ML estimates for materials that may not exist (not calculations).

formula	space group	method	negative of the ratio of the real to the imaginary part of the permittivity at 633 nm
Ti₄C₂BiS	P-6m2	ML-r2SCAN	0.14
BaYAl	P6₃/mmc	ML-r2SCAN	0.12
ZnZr2Ga3	Cm	ML-r2SCAN	0.00
MgCo₃Ga₂	P6/mmm	ML-r2SCAN	0.27
Ba₈Zn₃Ge₃Rh₂	Cmm2	ML-r2SCAN	0.03
Y₄RuIr₃	P4/mmm	ML-r2SCAN	0.76
MnRh₂Co	P4/mmm	ML-r2SCAN	0.22
Rh₂CuCr₆	C2/m	ML-r2SCAN	0.04